| Compound | Space group | Case | Theory | Remark | Result |
|---|---|---|---|---|---|
| Mo2TaS6 | P6_3/mcm, no. 193 | - | ML-DFT-r2SCAN | - | Drude plasma energy ħΩ_p 1.62 eV |
| Ti9O2N8 | P-1, no. 2 | - | ML-DFT-r2SCAN | - | bulk modulus B 263 GPa |
| Sr2InSbTe5 | Cmc21 | - | ML-r²SCAN+rVV10 | without LO-TO splitting | highest phonon wavenumber at q = 0 (without LO–TO splitting) 202 cm⁻¹ |
| PbSrSi2O6 | P2_1, no. 4 | - | ML-r²SCAN+rVV10 | - | formation enthalpy -2.86 eV atom⁻¹ |
| LaMoO4 | Cmcm | (010) surface, from the bulk band edges | ML-r²SCAN+U | - | ionization potential 5.53 eV |
| scandium | P6_3/mmc, no. 194 | dilute Mn impurity | ML-DFT-r2SCAN | - | solution energy relative to the elemental solute 0.29 eV |
| TlBeCrS3 | P-1 | at 300 K | ML-DFT-r2SCAN | - | lattice contribution to thermal conductivity in the isotopically pure limit 2.36 W/(m·K) |
| RaNa4N3H3 | Imm2, no. 44 | - | ML-DFT-r2SCAN | - | m_e* 0.36 m_0 |
| tetragonal Hf5Te4(110)/tetragonal GeO2(100) interface | - | - | ML-r²SCAN+rVV10 with HSE06 band edges | this method failed a lab check | n-type Schottky barrier height -0.07 eV |
| Ti16GdGe15O48 | P1, no. 1 | - | ML-DFT-HSE06 | - | ε_∞ 4.79 |
| Ca5Ga2Sb6 | Pbam | Ge on Sb's site | ML-r²SCAN+rVV10 with HSE06 band edges | further charges may be stable | acceptor level (0/1−) above E_v 0.08 eV |
| Mg2ScCSb | R3, no. 146 | - | ML-DFT-r2SCAN | - | predicted energy band gap 0.37 eV |
| MgCo(SeO3)2 | C2/c | - | ML-DFT-r2SCAN | - | effective mass (holes) 12.6 m_0 |
| ZnCu2SiTeSe3 | Cm, no. 8 | - | ML-DFT-r2SCAN | - | average linear thermal expansion coefficient at 300 K 9.8 10⁻⁶/K |
| Tb2SiSe5 | P2_1/c, no. 14 | (100) face | ML-DFT-r2SCAN | 4f levels left out | ionization potential 5.75 eV |
| K2TaSbS6 | P23 | - | ML-DFT-r2SCAN | - | average lattice thermal conductivity κ_L at 300 K without isotope scattering (Boltzmann transport equation, r2SCAN) 0.37 W/(m·K) |
| melt-quenched amorphous Zn0.51In0.38Sn0.11O1.3 | - | - | ML-r²SCAN+rVV10 | a learned potential made the glass | Young modulus 105 GPa |
| MgCu2GeSe2O2 | Pmn2_1, no. 31 | - | ML-DFT-r2SCAN | - | formation enthalpy -1.06 eV atom⁻¹ |
| rhombohedral Bi4Te3(10-14) deposited on tetragonal Ba2PbO4(001) | - | - | ML-r²SCAN+rVV10 | this method failed a lab check | work per unit area to separate the interface into two free surfaces 0.66 J/m2 |
| Sn2Cu2SrTe4 | Cm, no. 8 | (20-1) face | ML-r²SCAN+rVV10 | - | ionization potential 4.45 eV |
| ZrZn2O4 | Imma, no. 74 | - | ML-DFT-HSE06 | - | ε_∞ 3.94 |
| ThMn2Bi9Sb5 | P-3m1 | (10-11) surface | ML-DFT-r2SCAN | - | E_surf 0.36 J/m2 |
| Co3Hf on amorphous HfSiO4 | - | - | ML-DFT-r2SCAN | a learned potential made the glass | unrelaxed work of separation 1.95 J/m2 |
| Sc3NbN4 | C2/m | - | ML-DFT-r2SCAN | - | modulus of rigidity (G) 182 GPa |